TaP<sub>4</sub>WO<sub>14</sub> in Pm, #6
functional: ML-r²SCAN
electronic dielectric constant: 3.14

gallium indium oxide (Ga<sub>3</sub>InO<sub>6</sub>) in Cmc2<sub>1</sub>, #36
functional: ML-HSE06
electronic dielectric constant: 3.76

MgAgSbO<sub>4</sub> in I-4, #82
functional: ML-r²SCAN
electronic dielectric constant: 3.26

GaSrGeH in P3m1, #156
functional: ML-HSE06
electronic dielectric constant: 12.9

H<sub>3</sub>Ag<sub>14</sub>IBr<sub>18</sub> in P-1, #2
functional: ML-r²SCAN
ion-clamped dielectric constant (r²SCAN): 5.02

Co<sub>2</sub>Sr<sub>3</sub>O<sub>5</sub>Cl<sub>2</sub> in P6<sub>3</sub>/m, #176
functional: ML-r2SCAN+U and HSE06
electronic dielectric constant: 4.03

actinium platinum oxide (Ac<sub>3</sub>PtO<sub>6</sub>) in P2/m, #10
functional: ML-HSE06
electronic dielectric constant: 4.78

HfTeSe<sub>4</sub> in C2/m, #12
functional: ML-r2SCAN and r2SCAN+rVV10
electronic dielectric constant: 14.7